Estimated by a model fitted to DFT

Formula  Space group  System  Method  Remark  Result
rutile SnO2  P42/mnm  Ca on Sn's site next to interstitial Co  ML-estimated HSE06  -  binding energy ((Ca_Sn–Co_i)• from Ca_Sn′ + Co_i••, energy cost of separating the pair) 2.69 eV
ferroelectric orthorhombic HfO2  -  cobalt-aluminum pair (Co_i–Al_Hf)  estimated HSE06  shallow levels aren't counted  E(-1/-2) - E_VBM 5.29 eV